Estimates for ideal, clean interfaces

Ba4As2O(110)/Cu2CdSnTe4(101) junction by ML-r2SCAN+rVV10 → work of separation 1.1 J/m²
KHgF3(100)/CuPN2(101) junction by ML-r2SCAN+rVV10 → work of separation 2 J/m²
BaSnF6(10-10)/SrSe(100) junction by ML-r2SCAN+rVV10 → work of separation 0.35 J/m²
Au(001)/Al2O3(11−20) (corundum type) interface by ML-r2SCAN+rVV10 (remark: this method failed a lab check: a work of adhesion's change between two substrates) → work of separation 0.76 J/m²
WSi2(110)/NiSi2(111) junction by ML-r2SCAN+rVV10 → work of separation 2.55 J/m²
Au(100)/ZnGeAs2(100) junction by ML-r2SCAN+rVV10 (remark: this method failed a lab check: work of separation) → work of separation 1.47 J/m²
Nb(110)/TiGa3(112) junction by ML-r2SCAN+rVV10 → work of separation 3.65 J/m²
Ni(100)/Bi2Ru2O7(111) junction by ML-r2SCAN+rVV10 → work of separation 2.58 J/m²
PaIr3(100)/RbCl(100) junction by ML-r2SCAN+rVV10 (remark: this method failed a lab check: work of separation) → work of separation 0.48 J/m²
Fe(100)/Zr3Te(100) junction by ML-r2SCAN+rVV10 → work of separation 3.31 J/m²
Mo2B(001)/Cu3Au(100) junction by ML-r2SCAN+rVV10 → work of separation 4.51 J/m²
Cu3Sn(100)/Ba2PCl(0001) junction by ML-r2SCAN+rVV10 (remark: this method failed a lab check: work of separation) → work of separation 0.46 J/m²
BaMg2P2(0001)/CaF2(110) junction by ML-r2SCAN+rVV10 → work of separation 1.06 J/m²
HoRh(111)/A15 W(111) junction by ML-r2SCAN+rVV10 → work of separation 4.78 J/m²
TaGe2(0001)/Zr(0001) junction by ML-r2SCAN+rVV10 → work of separation 4.02 J/m²
K(110)/ScAlO3(001) junction by ML-r2SCAN+rVV10 (remark: this method failed a lab check: work of separation) → work of separation 0.74 J/m²